ML estimates for real and hypothetical materials:

AlAs/In<sub>0.5</sub>Al<sub>0.5</sub>As<sub>0.4375</sub>P<sub>0.5625</sub> heterojunction (substrate: GaAs(001)) by ML-HSE06 + spin-orbit coupling (remark: this method failed a lab check) -> VBO (AlAs − In<sub>0.5</sub>Al<sub>0.5</sub>As<sub>0.4375</sub>P<sub>0.5625</sub>) -0.11 eV
Ba<sub>3</sub>WAl<sub>3</sub>TaO<sub>12</sub> (Amm2), neutral V<sub>O</sub> defect, O-rich regime by ML-r2SCAN -> E<sub>form</sub> 6.01 eV
Al-terminated Nb<sub>2</sub>AlC(0001) (211 MAX type) covered by Co(0001) by ML-r2SCAN+rVV10 (remark: this method failed a lab check) -> separation work 4.08 J/m^2
CaMn<sub>3</sub>AgPd<sub>12</sub> (Pnma) by ML-r2SCAN -> formation energy per atom -0.36 eV atom⁻¹
I4/mmm TaNi2(001) on Fd-3m MgRh2O4(100) by ML-r2SCAN+rVV10 with HSE06 band edges (remark: this method failed a lab check) -> Schottky barrier Φ<sub>n</sub> 1.71 eV
Sr<sub>4</sub>ON<sub>2</sub> (Cmc2<sub>1</sub>) by ML-r2SCAN, quasi-harmonic to first order -> r²SCAN orientation-averaged coefficient of linear thermal expansion at 300 K 13.4 ppm/°C
NaCaBiP4WO16 (Cc) by ML-r2SCAN (remark: without LO-TO splitting) -> highest-frequency Γ mode without LO–TO splitting 1240 cm⁻¹
YPt<sub>3</sub>/AlGaN<sub>2</sub>(10-10) Schottky junction by ML-r2SCAN with HSE06 band edges (remark: this method failed a lab check) -> Schottky barrier Φ<sub>n</sub> 2.17 eV
Zn in Ni at 600 K by ML-r2SCAN -> grain boundary segregation free energy -0.17 eV
amorphous In76Mg16Mo8 oxide by ML-r2SCAN+rVV10 (remark: a learned potential made the glass) -> E 106 GPa
Sc<sub>4</sub>NbRh<sub>5</sub> (P4/mmm) by ML-LDA -> shear modulus G 50 GPa
ScPt<sub>3</sub>(100) (Pm-3m)/ScN(100) (Fm-3m) interface by ML-r2SCAN+rVV10 with HSE06 band edges (remark: this method failed a lab check) -> Schottky barrier Φ<sub>n</sub> 0.14 eV
melt-quenched amorphous Si<sub>0.74</sub>Al<sub>0.26</sub>O<sub>0.84</sub>N<sub>0.69</sub> by ML-r2SCAN+rVV10 (remark: a learned potential made the glass) -> volumetric mass density 2.83 g/cc
LiYS<sub>2</sub> (Fd-3m) by ML-HSEsol -> static relative permittivity 19.3
Zr2NiPt (P21/m), (30-1) surface by ML-r2SCAN -> work function Φ 3.94 eV
B<sub>7</sub>H<sub>6</sub>AtN<sub>5</sub>Mg (Cc) by ML-r2SCAN+rVV10 -> estimated VBM–CBM gap 2.22 eV
La<sub>7</sub>Al<sub>4</sub>B<sub>36</sub> (I4/mmm) by ML-r2SCAN -> estimated VBM–CBM gap 0.00 eV
YCu2Ag2 (I4/mmm), Cu and Ag on each other's sites, charge: 0 by ML-r2SCAN -> swap energy ΔE<sub>swap</sub> for two nearby atoms 0.11 eV
Mo<sub>3</sub>Si<sub>4</sub>(100) (I4/mmm) by ML-RPBE -> DFT-RPBE adsorption energy E<sub>ads</sub> of N -0.76 eV
Li<sub>5</sub>Al<sub>2</sub>Cd<sub>3</sub>As<sub>7</sub> (P2<sub>1</sub>) by ML-r2SCAN+rVV10 -> formation energy per atom -0.53 eV atom⁻¹
Tl<sub>3</sub>AlTe<sub>3</sub> (P-1) by ML-r2SCAN+rVV10 -> shear modulus G 7.4 GPa
BaO-terminated BaTiO<sub>3</sub>(001) (cubic perovskite type) covered by CoAl(110) by ML-r2SCAN+rVV10 with HSE06 band edges -> Schottky barrier Φ<sub>n</sub> 1.60 eV
MgWO<sub>4</sub>(010) (wolframite type) covered by Mo(110) by ML-r2SCAN+rVV10 with HSE06 band edges -> Schottky barrier Φ<sub>n</sub> 0.50 eV
amorphous SiO<sub>2</sub>/HfO<sub>2</sub> gate stack with 75% V–25% P oxide dipole layer by ML-r2SCAN (remark: a learned potential made the glass; this method failed a lab check; the HfO2 is largely crystalline) -> V<sub>t</sub> shift -0.303 V